Surrogate-model predictions

Formula, Method, Separation work [J/m^2]
orthorhombic GdGaO3(110) grown on rhombohedral B6O(0001), ML-estimated r2SCAN+rVV10, 3